Properties predicted by machine learning for known or invented materials

Within ML-r2SCAN, Mg₂AlSbO₆ (R3) is found to have a hole mass of 4.1 m_e.
the (110) Sc₄GeAs₃ surface (P4̄3m) was studied in an ML model of the study of adsorption in HSE06 (starting from r²SCAN+rVV10's structures), where its adsorption energy of O by HSE06 equals -1.48 eV.
Within ML-HSE06 + SOC, the InAs₀.₇₅P₀.₂₅–Al₀.₁₈₇₅Ga₀.₈₁₂₅As₀.₁₂₅P₀.₈₇₅ heterointerface (substrate: GaAs(110)) (remark: this method failed a lab check) is found to have an electron barrier from the first layer into the second of 0.65 eV.
amorphous Fe88B12 oxynitride with 32% N was studied in ML-r²SCAN with HSE06's shift (remark: a learned potential made the glass; this method failed a lab check), where its predicted Tauc gap equals 3.18 eV.